These calculated values have been blurred a little, so none is exact

ferroelectric orthorhombic HfO2, complex of C on the O sublattice and an extra H atom between lattice sites at nearest-neighbour separation by approximate HSE06 => ε(-1/-3) above the valence band maximum 4.7 eV
monoclinic ZrO2, C replacing an O atom paired with a Hf atom occupying a Zr site by approximate HSE06 => location of ε(+3/+1) above the valence band edge 2.73 eV